Learned estimates of DFT results for real and hypothetical materials (not calculations).

At the ML-DFT (r2SCAN) level, largely disordered CdPt on amorphous HfO2 with 2 O/nm² between them (remark: a learned potential made the glass; this method failed a lab check) shows an effective workfunction Φ_eff of 5.1 eV.
According to ML-DFT (r2SCAN), the Re/HfO₂ interface, with 7 O/nm² at the interface (remark: a learned potential made the glass; this method failed a lab check) has an effective workfunction Φ_eff of 4.8 eV.
At the ML-DFT (r2SCAN) level, the BaSi/ZrO₂ interface (remark: a learned potential made the glass; this method failed a lab check) shows an effective workfunction Φ_eff of 3.6 eV.
According to ML-DFT (r2SCAN), the MoLa/HfO₂ interface, with 2 O/nm² at the interface (remark: a learned potential made the glass; this method failed a lab check) has an effective workfunction Φ_eff of 3.3 eV.
At the ML-DFT (r2SCAN) level, the Rh₃Ni/HfO₂ interface (remark: a learned potential made the glass; this method failed a lab check) shows an effective workfunction Φ_eff of 4.6 eV.
At the ML-DFT (r2SCAN) level, the largely disordered Ru₃Lu/Al₂O₃ interface (remark: a learned potential made the glass; this method failed a lab check) shows an effective workfunction Φ_eff of 4.0 eV.
According to ML-DFT (r2SCAN), the CuIn/HfO₂ interface (remark: a learned potential made the glass; this method failed a lab check) has an effective workfunction Φ_eff of 4.1 eV.
At the ML-DFT (r2SCAN) level, crystalline Ba3CuN4 on amorphous Al2O3 with 7 O/nm² between them (remark: a learned potential made the glass; this method failed a lab check) shows an effective workfunction Φ_eff of 4.2 eV.
At the ML-DFT (r2SCAN) level, the CaCu/ZrO₂ interface (remark: a learned potential made the glass; this method failed a lab check) shows an effective workfunction Φ_eff of 3.6 eV.
At the ML-DFT (r2SCAN) level, the WAl/HfO₂ interface, with 7 O/nm² at the interface (remark: a learned potential made the glass; this method failed a lab check) shows an effective workfunction Φ_eff of 3.8 eV.
At the ML-DFT (r2SCAN) level, the LuHf/HfO₂ interface (remark: a learned potential made the glass; this method failed a lab check) shows an effective workfunction Φ_eff of 3.3 eV.
According to ML-DFT (r2SCAN), the crystalline Nb₃Tc/Al₂O₃ interface, with 7 O/nm² at the interface (remark: a learned potential made the glass; this method failed a lab check) has an effective workfunction Φ_eff of 4.5 eV.
According to ML-DFT (r2SCAN), Ti3Pt on amorphous ZrO2 (remark: a learned potential made the glass; this method failed a lab check) has an effective workfunction Φ_eff of 3.8 eV.
At the ML-DFT (r2SCAN) level, crystalline HfRe on amorphous Al2O3 (remark: a learned potential made the glass; this method failed a lab check) shows an effective workfunction Φ_eff of 3.8 eV.
According to ML-DFT (r2SCAN), the largely disordered WZr/HfO₂ interface, with 4.5 O/nm² at the interface (remark: a learned potential made the glass; this method failed a lab check) has an effective workfunction Φ_eff of 3.7 eV.
According to ML-DFT (r2SCAN), MoSr on amorphous Al2O3 with 7 O/nm² between them (remark: a learned potential made the glass; this method failed a lab check) has an effective workfunction Φ_eff of 3.2 eV.